ML estimates for real and hypothetical materials (not first-principles results)

compound, symmetry, system, theory, remark, result
monoclinic CO3Zr8, C2/m, -, ML-r2SCAN meta-GGA, -, bulk modulus K 156 GPa
"Os3Ta/a-ZrO2, with 2 interfacial O atoms per nm²", -, -, ML-r2SCAN meta-GGA, a learned potential made the glass; this method failed a lab check, effective work function 4.4 eV
orthorhombic AgBHg2Se4, Pmn21, "antisite selenium on the boron sublattice, under the most favorable growth conditions for the defect", ML-r2SCAN with HSE06 band edges, further charges may be stable, midgap formation energy 1.6 eV
Hg0.1875Mg0.8125S/In0.25Ga0.75P on GaAs(110), -, -, ML-HSE06 + spin-orbit coupling, this method failed a lab check, conduction-band offset (In0.25Ga0.75P minus Hg0.1875Mg0.8125S) 0.3 eV